At the ML-HSE06 level, Zr4Zn8B12W2O39 in Amm2 shows a predicted band gap of 2.10 eV.
At the ML-HSE06 level, Cs3Bi2Br9 perovskite shows a predicted band gap of 3.13 eV.
At the ML-G0W0@HSE06 with spin-orbit coupling level, Mg8Ta3Al3VIn in Cmc21 shows a predicted band gap of 0.24 eV.
According to ML-r2SCAN+rVV10 with HSE06 band edges, the hexagonal TaB2(0001)/trigonal Ge2As2Te5(0001) interface (remark: this method failed a lab check) has a φBn of -0.02 eV.
At the ML-r2SCAN+U level, Ag7MnF12 in P-1 shows an enthalpy of formation of -1.55 eV/atom.
At the ML-r2SCAN, quasi-harmonic to first order level, InTcGe2Pd2 in P4/mmm shows an average linear CTE at 300 K (r2SCAN) of 13.6 ppm/K.
At the ML-r2SCAN level, the (100) surface of Ca3La12Ru2Au4 in P4mm shows a specific surface energy of 0.68 J/m^2.
At the ML-r2SCAN level, Ti4Pd2GaZn in R-3m shows a bulk modulus K of 142 GPa.